These calculated values have been blurred a little, so none is exact.

This section concerns Mg interstitial migration in zinc-blende AlAs (F-43m, q=+2), whose migration barrier for 3D percolation in approximate r2SCAN meta-GGA is 0.8 eV.
The approximate r2SCAN meta-GGA functional places the migration barrier for 3D percolation for diffusion of Ca-site Na via Ca vacancies in fluorite-type CaF2 (Fm-3m, q=-3) (remark: The guest and the vacancy have formal charges of one sign, so they may repel, and be kept together only by the definition) at 2.13 eV.
The short answer is that the approximate HSE06 hybrid DFT migration barrier for 3D percolation for La interstitial migration in tetragonal TiSrO3 (I4/mcm, q=+3) (remark: In r2SCAN a form with the displaced host atom further from the guest, or the host further rearranged, lies up to 0.8 eV below the lowest compact form) is about 1.88 eV.
With approximate r2SCAN meta-GGA, the migration barrier for 3D percolation for diffusion of Au-site Ni via Au vacancies in fcc Au (Fm-3m) (remark: 2 of the search's elastic bands or relaxations gave no result, which could hide a lower path) is 0.02 eV.
With approximate r2SCAN meta-GGA, the migration barrier for 3D percolation for diffusion of Te-site As via Te vacancies in zinc-blende ZnTe (F-43m, q=-1) is about 2.32 eV.
Result for diffusion of Ni-site Nb via Ni vacancies in fluorite-type NiSi2 (Fm-3m) (remark: The r2SCAN search in 96 sites also met a path whose top is at only about 2.6 eV), approximate r2SCAN meta-GGA level, migration barrier for 3D percolation: 3.0 eV.
According to approximate HSE06 hybrid DFT, the migration barrier for 3D percolation for Zr interstitial migration in 3C-SiC (F-43m, q=+2) (remark: If the spin changes on the way, to 2 unpaired electrons, the barrier in r2SCAN could be as low as 1.84 eV) equals 1.92 eV.
Using approximate HSE06 hybrid DFT, we find that the ΔE_m ([0 0 1] direction) for Be migration by the interstitial mechanism in Si2N2O (Cmc21, orthorhombic, charge +2) is 0.76 eV.
Based on approximate HSE06 hybrid DFT, the energy barrier for migration within the (1 1 1) plane for Ge interstitial migration in rock-salt MgO (Fm-3m, q=0) is estimated at about 0.3 eV.
The approximate r2SCAN meta-GGA result for the migration barrier for 3D percolation of La interstitial migration in diamond-cubic C (Fd-3m, q=+3) (remark: In r2SCAN, with 2 unpaired electrons, a form that isn't compact lies up to 1.6 eV below the one that the barrier counts from) is 3.09 eV.
System: Br migration by the interstitial mechanism in YOF (R-3m, rhombohedral, charge -1) (remark: In r2SCAN a form with the displaced host atom further from the guest, or the host further rearranged, lies up to 0.3 eV below the lowest compact form); functional: approximate r2SCAN meta-GGA; energy barrier for migration within the (0 0 1) plane: about 1.11 eV.
Entry for Mn interstitial migration in tetragonal TiSrO3 (I4/mcm, q=+3, unpaired electrons: 4): approximate r2SCAN meta-GGA migration barrier for 3D percolation = about 0.97 eV.
With approximate r2SCAN meta-GGA, the energy barrier for migration within the (0 0 1) plane for diffusion of Ti-site In via Ti vacancies in hcp Ti (P63/mmc) is 0.96 eV.
According to approximate r2SCAN meta-GGA, the migration barrier for 3D percolation for Fe interstitial migration in zinc-blende CdTe (F-43m, q=+1, unpaired electrons: 3) (remark: The search reached its limit of time before it had tried every likely hop, so a lower path is likelier than usual) equals about 0.80 eV.
In this work, the ΔE_m ([1 2 -1] direction) for B migration by the interstitial mechanism in LiTaO3 (R3c, rhombohedral, charge +3) at the approximate HSE06 hybrid DFT level is about 1.20 eV.
For diffusion of Co-site vanadium via Co vacancies in hcp Co (P63/mmc), approximate r2SCAN meta-GGA gives the migration barrier for 3D percolation as about 1.1 eV.
The table lists the approximate HSE06 hybrid DFT migration barrier for 3D percolation for La interstitial migration in diamond-cubic Si (Fd-3m, q=+3) (remark: At the highest saddle the closed shell isn't the lowest electronic state; If the spin changes on the way, to 2 unpaired electrons, the barrier in r2SCAN could be as low as 0.94 eV; If the spin changes on the way, to 2 unpaired electrons, the barrier in HSE06 could be as low as 1.17 eV) as 1.75 eV.
Our approximate r2SCAN meta-GGA estimate of the migration barrier for 3D percolation for He interstitial migration in zinc-blende ZnS (F-43m, q=0) is 0.50 eV.
